Machine-learning estimates, not calculations

When TiAl(001) [P4/mmm] covered by PrPt2(100) [Fd-3m] is calculated with ML-predicted r2SCAN+rVV10, the work of separation per unit area is 4.28 J m⁻². We ran ML-predicted r2SCAN+rVV10 on BaNiO3(11-20) [P6_3/mmc] covered by Nb4O5(100) [P4_2/nmc] (remark: this method failed a lab check: work of separation) and found that its work of separation per unit area is 3.4 J m⁻². When MgH2(110) [P4_2/mnm] covered by LiF(100) [Fm-3m] is calculated with ML-predicted r2SCAN+rVV10, the work of separation per unit area is 0.55 J m⁻². We ran ML-predicted r2SCAN+rVV10 on Ga2AsP(112) [P-4m2] [zincblende (110)] covered by ZnSe(100) [F-43m] and found that its work of separation per unit area is 0.55 J m⁻². We ran ML-predicted r2SCAN+rVV10 on LuIr2(110) [Fd-3m] covered by Zr(10-10) [P6_3/mmc] and found that its work of separation per unit area is 4.78 J m⁻². When P63/mmc Ti2InN(10-10) on Fm-3m Pt(100) is calculated with ML-predicted r2SCAN+rVV10, the work of separation per unit area is 3.41 J m⁻². When Ba2ZnBi2(110) [Ibam] covered by Ir2P(111) [Fm-3m] is calculated with ML-predicted r2SCAN+rVV10 (remark: this method failed a lab check: work of separation), the work of separation per unit area is 1.65 J m⁻². We ran ML-predicted r2SCAN+rVV10 on Ba2HfS4(001) [I4/mmm] covered by Rh2P(100) [Fm-3m] (remark: this method failed a lab check: work of separation) and found that its work of separation per unit area is 1.68 J m⁻². When LaMg2(110) [Fd-3m] covered by Rh(110) [Fm-3m] is calculated with ML-predicted r2SCAN+rVV10, the work of separation per unit area is 4.2 J m⁻². When TaB2(10-11) [P6/mmm] covered by HfB2(0001) [P6/mmm] is calculated with ML-predicted r2SCAN+rVV10, the work of separation per unit area is 4.69 J m⁻². We ran ML-predicted r2SCAN+rVV10 on HfSe3(101) [P2_1/m] covered by NbGa3(112) [I4/mmm] (remark: this method failed a lab check: work of separation) and found that its work of separation per unit area is 1.09 J m⁻². When Ti3B4(001) [Immm] covered by VH2(111) [Fm-3m] is calculated with ML-predicted r2SCAN+rVV10, the work of separation per unit area is 2.94 J m⁻². We ran ML-predicted r2SCAN+rVV10 on Tm2O2S(0001) [P-3m1] covered by CuAu3(111) [Pm-3m] (remark: this method failed a lab check: work of separation) and found that its work of separation per unit area is 0.95 J m⁻². We ran ML-predicted r2SCAN+rVV10 on MgSiN2(100) [Pna2_1] covered by TaAs(001) [I4_1md] (remark: this method failed a lab check: work of separation) and found that its work of separation per unit area is 2.48 J m⁻². We ran ML-predicted r2SCAN+rVV10 on Pnma PtSi(100) on Pmc21 InGaN2(100) [wurtzite (11-20)] (remark: this method failed a lab check: work of separation) and found that its work of separation per unit area is 2.56 J m⁻². When RbLaO2(0001) [R-3m] covered by Sb2Te(0001) [P-3m1] is calculated with ML-predicted r2SCAN+rVV10 (remark: this method failed a lab check: work of separation), the work of separation per unit area is 0.3 J m⁻². When P-6m2 MoP(10-10) on Fm-3m LuN(100) is calculated with ML-predicted r2SCAN+rVV10 (remark: this method failed a lab check: work of separation), the work of separation per unit area is 1.72 J m⁻². We ran ML-predicted r2SCAN+rVV10 on Au(001) bonded to VSi-terminated V3Si(001) (A15 type) (remark: this method has passed no lab check, and failed one on pairs that react) and found that its interface separation energy is 3.33 J m⁻². We ran ML-predicted r2SCAN+rVV10 on CuMnAs(100) [P4/nmm] covered by ScGe2(010) [Cmcm] and found that its work of separation per unit area is 2.21 J m⁻². We ran ML-predicted r2SCAN+rVV10 on AgMg(110) bonded to Mo2C(101) (ζ-Fe2N type) (remark: this method has passed no lab check, and failed one on pairs that react) and found that its interface separation energy is 2.64 J m⁻². We ran ML-predicted r2SCAN+rVV10 on MgBr2(0001) [P-3m1] covered by Bi3Se4(0001) [R-3m] (remark: this method failed a lab check: work of separation) and found that its work of separation per unit area is 0.18 J m⁻². When Pm-3m VTc(110) on Cmcm TaB(001) is calculated with ML-predicted r2SCAN+rVV10, the work of separation per unit area is 4.93 J m⁻². We ran ML-predicted r2SCAN+rVV10 on Co(0001) bonded to Na2O(111) (antifluorite type) (remark: this method failed a lab check: a work of adhesion's change between two substrates) and found that its interface separation energy is 0.63 J m⁻². When R-3m MoB2(10-14) on P-3m1 Mg3Sb2(0001) is calculated with ML-predicted r2SCAN+rVV10 (remark: this method failed a lab check: work of separation), the work of separation per unit area is 1.64 J m⁻².